the BaPb(110) surface (#221) was studied in ML-r²SCAN, where its surface energy equals 0.45 J/m2.
Within ML-r2SCAN+rVV10, the Fm-3m rubidium fluoride (100)/P63mc gallium nitride (11-20) interface (remark: this method failed a lab check) is found to have a work of separation of 0.92 J/m².